Compound; Space group; Case; Functional; Remark; Result
F8Na2Ni3; C2/m; -; ML-r²SCAN+U; -; estimated Eg 4.9 eV
Mg2WRh5B2; Pm; -; ML-r²SCAN; -; estimated Eg 0.0 eV
B2Ca12Mg3O38Ti15; P-4m2; -; ML-r²SCAN; -; compression modulus 162 GPa
Pnma SrSnO3 (010) covered by P42/mnm IrO2 (100); -; -; ML-r²SCAN+rVV10; this method failed a lab check; interface separation energy 2.1 J/m2
InPd3Si2; P63/mmc; -; ML-r²SCAN; -; electron-phonon resistivity at 300 K 14 uOhm cm
As3NaNi4; P4/mmm; -; ML-r²SCAN; -; compression modulus 97 GPa
MgRbSmTe3; Cmcm; -; ML-HSE06+D3; 4f levels left out; estimated Eg 2.3 eV
4H-SiC (000-1)/Nb3Ga2 interface; -; -; ML-r²SCAN; -; specific interfacial energy 2.2 J/m2
Nb solute in Au at 450 K; -; -; ML-r²SCAN; -; segregation free energy at grain boundaries (ΔF_seg) -0.2 eV
Fe6Ni5Rh; C2/m; (110) surface; ML-GGA-PBEsol; -; E_vac − EF 4.5 eV
GaIn7P8; F-43m; H(i) center, in the growth environment that most promotes this defect; ML-r²SCAN+rVV10 with HSE06 band edges; further charges may be stable; formation energy (EF = Eg/2) 1.5 eV
zinc manganite; I41/a; -; ML-r²SCAN+U; without LO-TO splitting; highest phonon wavenumber at q = 0 (without LO–TO splitting) 644 1/cm